{"compound": "poitevinite (CuSO₄·H₂O)", "system": "at a temperature of 300 K", "method": "ML-r²SCAN", "isotopically pure lattice thermal conductivity [W/(m K)]": 2.45}
{"compound": "orthorhombic BaNiSe₄Ta", "space_group": "Pbcm, No. 57", "system": "temperature: 300", "method": "ML-r²SCAN", "mean lattice thermal conductivity with one isotope of each element at 300 K by the Boltzmann equation in r2SCAN [W/(m K)]": 1.12}
{"compound": "monoclinic Gd₃O₇V", "space_group": "P2₁/c, No. 14", "system": "temperature: 300", "method": "ML-r²SCAN", "mean lattice thermal conductivity with one isotope of each element at 300 K by the Boltzmann equation in r2SCAN [W/(m K)]": 1.91}
{"compound": "orthorhombic Ga₂MnO₈Te", "space_group": "Cmmm, No. 65", "system": "at a temperature of 300 K", "method": "ML-r2SCAN+U", "isotopically pure lattice thermal conductivity [W/(m K)]": 23.0}
{"compound": "La3Sc2AlO9", "space_group": "C2/c", "system": "at 300 K", "method": "ML-r²SCAN", "isotopically pure lattice thermal conductivity [W/(m K)]": 2.66}
{"compound": "NiGaCr4Se8", "space_group": "P-1", "system": "temperature: 300", "method": "ML-r²SCAN", "mean lattice thermal conductivity with one isotope of each element at 300 K by the Boltzmann equation in r2SCAN [W/(m K)]": 5.6}
{"compound": "monoclinic I₃Sb", "space_group": "C2, No. 5", "system": "at a temperature of 300 K", "method": "ML-r2SCAN+rVV10", "isotopically pure lattice thermal conductivity [W/(m K)]": 0.44}
{"compound": "Al3GaCu8N4O8", "space_group": "Cmc21", "system": "at 300 K", "method": "ML-r²SCAN", "isotopically pure lattice thermal conductivity [W/(m K)]": 5.4}
{"compound": "SrZnPdO4", "space_group": "Imma", "system": "at 300 K", "method": "ML-r2SCAN+U", "isotopically pure lattice thermal conductivity [W/(m K)]": 6.2}
{"compound": "tetragonal B₁₅BaCs₂KO₂₇Sr₂", "space_group": "P4/mmm, No. 123", "method": "ML-r²SCAN", "mean lattice thermal conductivity with one isotope of each element at 300 K by the Boltzmann equation in r2SCAN [W/(m K)]": 1.55}
{"compound": "triclinic C₁₂H₂₂O₄", "space_group": "P1̄, No. 2", "system": "at a temperature of 300 K", "method": "ML-r²SCAN", "isotopically pure lattice thermal conductivity [W/(m K)]": 1.92}
{"compound": "GaBaInO4", "space_group": "Imma", "method": "ML-r²SCAN", "mean lattice thermal conductivity with one isotope of each element at 300 K by the Boltzmann equation in r2SCAN [W/(m K)]": 3.8}